Machine-learning estimates, not calculations

At the ML-HSE06 level, F on O's site next to interstitial Fe in HfO2 [Pca21] (remark: shallow levels aren't counted) shows a transition level above valence band (+2/+1) of 3.36 eV.

At the ML-predicted HSE06 level, the Ga-F pair ($\mathrm{Ga_{C}}$–$\mathrm{F_{i}}$) in 4H-silicon carbide (remark: shallow levels aren't counted) shows a transition level above valence band (+1/0) of 1.04 eV.

At the ML-estimated HSE06 level, the Ba-Fe pair ($\mathrm{Ba_{Zr}}$–$\mathrm{Fe_{i}}$) in monoclinic zirconia (remark: shallow levels aren't counted) shows a transition level above valence band (+3/+1) of 0.86 eV.

According to ML-HSE06, W on Hf's site next to interstitial Co in HfZrO4 [Pc] (an ordered alloy) (remark: shallow levels aren't counted) has a transition level above valence band (+4/+3) of 2.25 eV.

According to ML-estimated HSE06, the vacancy-N pair ($\mathrm{V_{Al}}$–$\mathrm{N_{i}}$) in wurtzite aluminum nitride (remark: shallow levels aren't counted) has a transition level above valence band (0/-1) of 2.89 eV.

According to ML-estimated HSE06, C on Ga's site next to Hf on Ga's site in wurtzite GaN [P63mc] (remark: shallow levels aren't counted) has a transition level above valence band (+2/+1) of 2.68 eV.

According to ML-estimated HSE06, the Nb-Fe pair ($\mathrm{Nb_{Be}}$–$\mathrm{Fe_{i}}$) in α-beryllium oxide (remark: shallow levels aren't counted) has a transition level above valence band (+5/+4) of 1.64 eV.

At the estimated HSE06 level, P on Ca's site next to Ti on Ca's site in CaF2 [Fm-3m] (remark: shallow levels aren't counted) shows a transition level above valence band (0/-1) of 6.32 eV.

At the ML-HSE06 level, the Cu-Sr pair ($\mathrm{Cu_{Ga}}$–$\mathrm{Sr_{Ga}}$) in zinc-blende gallium arsenide [No. 216] (remark: shallow levels aren't counted) shows a transition level above valence band (+1/0) of 0.04 eV.

At the surrogate HSE06 level, the In-S pair ($\mathrm{In_{Ge}}$–$\mathrm{S_{O}}$) in α-quartz germanium dioxide [No. 152] (remark: shallow levels aren't counted) shows a transition level above valence band (+1/0) of 2.16 eV.

At the ML-estimated HSE06 level, the Hf-Mn pair ($\mathrm{Hf_{Ga}}$–$\mathrm{Mn_{i}}$) in beta-gallium oxide [No. 12] (remark: shallow levels aren't counted) shows a transition level above valence band (+3/+2) of 2.2 eV.